V5Ge3P5Ir2O25 (P-1, No. 2) was studied in ML-r2SCAN+U and HSE06, where its α_el equals 48 Å³ per formula unit.

Within ML-PBEsol+U, DyCr3O6 (C2/c, No. 15) is found to have an α_el of 15 Å³ per formula unit.

KAlSn2F10 (P4/mbm) was studied in ML-PBEsol+U, where its α_el equals 16 Å³ per formula unit.

Within ML-r2SCAN+U and HSE06, GdCr3(BS3)4 (R32, No. 155) is found to have an α_el of 56 Å³ per formula unit.

Hf2Ta2Cu2O11 (P21, No. 4) was studied in ML-r2SCAN, where its α_el equals 27 Å³ per formula unit.

GeTe2F12 (Pnnm) was studied in ML-HSE06, where its α_el equals 16 Å³ per formula unit.

AlSiS (R-3m) was studied in ML-r2SCAN and r2SCAN+rVV10, where its α_el equals 11 Å³ per formula unit.

Within ML-r2SCAN, Ba3HfPoI6O22 (P1, No. 1) is found to have an α_el of 55 Å³ per formula unit.

YSeO3(NO3) (Cmce) was studied in ML-r2SCAN and r2SCAN+rVV10, where its α_el equals 12 Å³ per formula unit.

RhSbSe4 (C2/m, No. 12) was studied in ML-r2SCAN and r2SCAN+rVV10, where its α_el equals 27 Å³ per formula unit.

Within ML-r2SCAN and r2SCAN+rVV10, Rb2AuAsS4 (P21/m, No. 11) is found to have an α_el of 30 Å³ per formula unit.

BaLaCdNbO6 (P1, No. 1) was studied in ML-r2SCAN, where its α_el equals 19 Å³ per formula unit.

Y3InTe6 (C2/m) was studied in ML-HSE06, where its α_el equals 59 Å³ per formula unit.

Within ML-r2SCAN+U and HSE06, Zn2MgF6 (R3, No. 146) is found to have an α_el of 7 Å³ per formula unit.

EuCuO(BO3) (Pccn, No. 56) was studied in ML-r2SCAN, where its α_el equals 10 Å³ per formula unit.

Hg3O2Cl2 (I213, No. 199) was studied in ML-HSE06, where its α_el equals 18 Å³ per formula unit.

Within ML-HSE06, CaHf4(NbO4)6 (R-3) is found to have an α_el of 58 Å³ per formula unit.

Within ML-r2SCAN+U and HSE06, As2P6Se3O9 (P4/m, No. 83) is found to have an α_el of 39 Å³ per formula unit.

Within ML-HSE06, K6Al9InO3F33 (P-1, No. 2) is found to have an α_el of 35 Å³ per formula unit.

Within ML-r2SCAN, ThAgPO (P4/nmm, No. 129) is found to have an α_el of 14 Å³ per formula unit.

Within ML-r2SCAN and r2SCAN+rVV10, CsHo2CuSe4 (Cmcm, No. 63) is found to have an α_el of 33 Å³ per formula unit.

Within ML-HSE06, Sr2Si5N8 (Cc, No. 9) is found to have an α_el of 22 Å³ per formula unit.

Within ML-r2SCAN, Mg3Al8Si3P14 (P31m) is found to have an α_el of 78 Å³ per formula unit.

BaZnSnSe4 (P1, No. 1) was studied in ML-HSE06, where its α_el equals 31 Å³ per formula unit.